Output of a DFT surrogate for materials that may not exist:

We ran ML-r2SCANh on K$_2$Sn$_2$Te$_3$ (R$\bar{3}$m) (remark: without LO-TO splitting) and found that its highest zone-center phonon frequency is 153 cm⁻¹.
We ran ML-r2SCAN+rVV10 with HSE06 band edges on $\mathrm{Te_{i}}$ in HgBe$_2$Te$_3$ (Cmc2$_1$) (remark: further charges may be stable) and found that its transition level above valence band (+1/0) is 0.33 eV.
When amorphous arsenic-sulfur (58 at.% As and 42 at.% S) is calculated with ML-r2SCAN+D3 (remark: a learned potential made the glass), the formation energy is 0.00 eV/atom.
We ran ML-r2SCAN with HSE06 band edges on $\mathrm{N_{O}}$ in Sr$_6$TiO$_8$ (Fm$\bar{3}$m) (in the growth that favours it most) (remark: further charges may be stable) and found that its formation energy with Fermi level in mid gap is 1.58 eV.
When Pr3SbTe2 (Immm) is calculated with ML-r2SCAN meta-GGA, the formation energy is -1.67 eV per atom.
We ran ML-HSE06 with spin–orbit coupling on the Ge/Zn$_{0.6875}$Cd$_{0.3125}$S$_{0.3125}$Se$_{0.6875}$ interface, (001) orientation, at the in-plane lattice constant of GaAs (remark: this method failed a lab check) and found that its electron barrier from the first layer into the second is -0.14 eV.
We ran an ML model of a dielectric-dependent hybrid with spin–orbit coupling on Ba0.5Ca0.5SnO3/LaScO3 on NaTaO3(001) (remark: this method failed a lab check) and found that its electron barrier from the first layer into the second is 2.61 eV.
When ScZn on Ge(111) is calculated with ML-r2SCAN meta-GGA, the interface energy is -0.52 J/m².
We ran ML-r2SCAN meta-GGA on neutral $\mathrm{V_{N}}$ in Sr$_3$FeN$_3$ (P6$_3$/m) (N-rich) and found that its formation energy is 2.17 eV.
When Sb(0001) on Li$_2$CO$_3$(001) is calculated with ML-r2SCAN+rVV10 (remark: this method failed a lab check), the work of separation is 0.21 J/m².
When the LaAl$_{0.75}$Y$_{0.25}$O$_3$/CaHfO$_3$ interface, (001) orientation, at the in-plane lattice constant of K$_{0.5}$Na$_{0.5}$TaO$_3$ is calculated with an ML model of a dielectric-dependent hybrid with spin–orbit coupling (remark: this method failed a lab check), the hole barrier from the first layer into the second is 0.43 eV.
When the SnO(001)/Cu$_2$ZnSnSe$_4$(001) interface is calculated with ML-r2SCAN+rVV10 with HSE06 band edges, the valence offset (film less substrate) is 0.31 eV.
We ran ML-r2SCAN+rVV10 on a-In-Zn-Si-O (cation ratio In:Zn:Si = 66:24:10) (remark: a learned potential made the glass) and found that its Young's modulus is 101 GPa.
We ran ML-r2SCAN meta-GGA on a (1 0 3)-oriented surface of CaTaIr$_2$ (P4/mmm) and found that its surface energy is 1.48 J/m².
We ran ML-r2SCAN+rVV10 with HSE06 band edges on NdZn(110)/NaCl(100) (remark: this method failed a lab check; 4f levels left out) and found that its electron barrier is 1.30 eV.
When the SrSnO$_3$/Ba$_{0.5}$Pb$_{0.5}$SnO$_3$ interface, (001) orientation, at the in-plane lattice constant of SrSn$_{0.75}$Ti$_{0.25}$O$_3$ is calculated with an ML model of a dielectric-dependent hybrid with spin–orbit coupling (remark: this method failed a lab check), the electron barrier from the first layer into the second is -0.60 eV.
We ran ML-r2SCAN+U on V$_2$SiO$_6$ (P2$_1$/m) (at 300 K) and found that its isotopically pure lattice thermal conductivity is 12.6 W/(m K).
When the trigonal GeO$_2$(10$\bar{1}$1)/SrZn$_2$P$_2$(0001) interface is calculated with ML-r2SCAN+rVV10 with HSE06 band edges, the valence offset (film less substrate) is -3.47 eV.
When TlIn$_3$S$_5$ (C2/m) (at 300 K) is calculated with ML-r2SCAN meta-GGA, the isotopically pure lattice thermal conductivity is 0.62 W/(m K).
We ran ML-r2SCAN on a learned potential's paths on Nd diffusion via vacancies in Nd$_3$NbO$_7$ (C222$_1$) (ion charge: 3, path: the easiest) and found that its migration barrier is 2.19 eV.
We ran ML-r2SCANh on Ag$_3$AsS$_4$ (Pmn2$_1$) and found that its electronic permittivity is 6.45.
When an a-Ca$_{0.6}$Zr$_{0.4}$O$_{1.02}$N$_{0.25}$/4H-SiC stack is calculated with ML-r2SCAN with hybrid band edges (remark: a learned potential made the glass; this method failed a lab check), the electron barrier is -0.19 eV.
We ran ML-HSE06 hybrid DFT on Cd$_2$BeSi$_3$N$_6$ (Pna2$_1$) and found that its estimated band gap is 3.82 eV.
When a-Si$_{22.3}$Al$_{17.5}$O$_{39.2}$N$_{21.1}$ is calculated with ML-r2SCAN meta-GGA (remark: a learned potential made the glass), the estimated gap with tail states is 3.54 eV.